Surrogate-model predictions

{"compound": "Na(110) on MgCO3(10−14) (calcite structure)", "method": "ML-estimated r2SCAN+rVV10", "remark": "this method failed a lab check: a work of adhesion's change between two substrates", "W_sep [J m⁻²]": 0.5}
{"compound": "Al3Sc(111) deposited on TiO2(101) (anatase type)", "method": "ML-estimated r2SCAN+rVV10", "remark": "this method failed a lab check: a work of adhesion's change between two substrates", "W_sep [J m⁻²]": 1.3}